YRh5/diamond (001) metal-semiconductor junction; ML-r²SCAN with HSE06 band edges (remark: this method failed a lab check); electron barrier height 4.17 eV
lanthanum copper germanide (La2CuGe) in Amm2; ML-DFT-r2SCAN; shear modulus 26.0 GPa
SrZrO3/SrSnO3 on SrTiO3(001); an ML model of a dielectric-dependent hybrid + spin-orbit coupling (remark: this method failed a lab check); valence-band edge of SrZrO3 above that of SrSnO3 0.31 eV
intermetallic IrCu2 in C2/m, (110) face; ML-DFT-r2SCAN; surface energy per unit area 2.00 J/m²
InxAl1−xAs (x = 0.75)/In0.4375Al0.5625As0.375P0.625 on In0.235Ga0.765As(001); ML-HSE06 + spin-orbit coupling (remark: this method failed a lab check); conduction-band edge of In0.4375Al0.5625As0.375P0.625 above that of In0.75Al0.25As 0.50 eV
Cs2Pt (caesium platinide) in P63/mmc; ML-DFT-r2SCAN; effective mass (holes) 2.68 m₀
iridium platinum antimonide (Ir3Pt13Sb16) in P2/m, (001) face; ML-DFT-r2SCAN; DFT-r2SCAN adsorption energy of atomic hydrogen -0.33 eV
Mo8GeSi15 in P4mm; ML-DFT-r2SCAN; ΔEf -0.43 eV atom⁻¹
amorphous Sb oxynitride with 32% N; ML-DFT-HSE06 (remark: a learned potential made the glass); predicted band gap (tail states included) 2.53 eV
tantalum telluride (Ta3Te5) in P63/mmc; ML-r²SCAN+rVV10; ΔEf -0.34 eV atom⁻¹
Si0.28125Ge0.71875/Si0.71875Ge0.28125 on Ge(110); ML-HSE06 + spin-orbit coupling (remark: this method failed a lab check); valence-band edge of Si0.28125Ge0.71875 above that of Si0.71875Ge0.28125 0.24 eV
amorphous GaZnAlOx (Ga:Zn:Al = 49:35:16); ML-r²SCAN+rVV10 (remark: a learned potential made the glass); energy of formation -2.08 eV atom⁻¹
Ti2Ru3Sb in P-3m1; ML-DFT-r2SCAN; Drude plasma frequency 2.29 eV
amorphous Ni75Si21Y4 oxide; ML-r²SCAN+rVV10 (remark: a learned potential made the glass); energy of formation -2.08 eV atom⁻¹
RbSc6Cu3Ag4Sn in P63/mmc; ML-DFT-r2SCAN; predicted VBM–CBM gap 0.00 eV
hafnium zirconium oxide (Hf2ZrO6) in Pca21; ML-DFT-r2SCAN; K0 205 GPa
GaAs1−xSbx (x = 0.875)/AlAs1−xSbx (x = 0.5) on GaSb(001); ML-HSE06 + spin-orbit coupling (remark: this method failed a lab check); valence-band edge of GaAs0.125Sb0.875 above that of AlAs0.5Sb0.5 0.59 eV
Ca3Nb4O12Cl2 in C2/c, Nb on Cl's site; ML-r²SCAN with HSE06 band edges (remark: further charges may be stable); (+/0) defect level above the top of the valence band 3.85 eV
intermetallic CeIr2Sn2 in P4/nmm; ML-DFT-r2SCAN; ΔEf -0.64 eV atom⁻¹
K3Ni2Pt7 in R-3m; ML-DFT-r2SCAN; predicted VBM–CBM gap 0.00 eV
YTaO4 (yttrium orthotantalate) in I41/a, F(O); ML-DFT-HSE06 (remark: further charges may be stable); (0/-) defect level above the top of the valence band 5.43 eV
amorphous Hf47Ti25Si18Zr10 oxide; ML-r²SCAN with HSE06's shift (remark: a learned potential made the glass; this method failed a lab check); predicted Tauc bandgap Eg 4.39 eV
Ag2VO2(PO4) (SVPO) in P-1, Cd(Ag); ML-r²SCAN with HSE06 band edges (remark: further charges may be stable); (+/0) defect level above the top of the valence band 2.12 eV
Ru(0001) on Al-ended Ti2AlN(0001) (211 MAX structure); ML-r²SCAN+rVV10 (remark: this method failed a lab check); interfacial cleavage energy 4.78 J/m²
Pd (palladium), dilute F dopant; ML-DFT-r2SCAN; solution energy E_sol (elemental solute reference) 0.16 eV
Cr (elemental chromium) in Im-3m, dilute Ti dopant; ML-DFT-r2SCAN; solution energy E_sol (elemental solute reference) 0.39 eV
PbHfO3/BaTiO3 on AgTa0.75Nb0.25O3(001); an ML model of a dielectric-dependent hybrid + spin-orbit coupling (remark: this method failed a lab check); valence-band edge of PbHfO3 above that of BaTiO3 0.56 eV
barium tin bismuth fluoride (BaSnBiF7) in P21/c; ML-DFT-r2SCAN; effective mass (holes) 4.9 m₀
BaTi0.75Ge0.25O3/KTa0.5Nb0.5O3 on BaSnO3(001); an ML model of a dielectric-dependent hybrid + spin-orbit coupling (remark: this method failed a lab check); valence-band edge of BaTi0.75Ge0.25O3 above that of KTa0.5Nb0.5O3 0.07 eV
Pt3Pb/α-Ga2O3 (11-20) metal-semiconductor junction; ML-r²SCAN with HSE06 band edges (remark: this method failed a lab check); electron barrier height 1.10 eV
intermetallic VRe in Fd-3m; ML-DFT-PBEsol; predicted VBM–CBM gap 0.00 eV
intermetallic NaLi2AcBi2 in Fmmm, Ir(Li); ML-r²SCAN+rVV10 with HSE06 band edges (remark: further charges may be stable); (+/0) defect level above the top of the valence band 0.15 eV